compound; space group; method; remark; result
amorphous Sb31Ga10As11Se48; -; ML-r2SCAN+D3; a learned potential made the glass; formation energy per atom (ΔE_f) -0.2 eV atom⁻¹
Mg2Cd6InGa2Ag(001) slab; P1, no. 1; ML-r²SCAN; -; work function φ 4.1 eV